{"compound": "O12 Ti3 Y4", "space_group": "#1", "method": "ML-r2SCAN+SOC", "magnitude of the valence-band spin splitting [meV]": 1.43}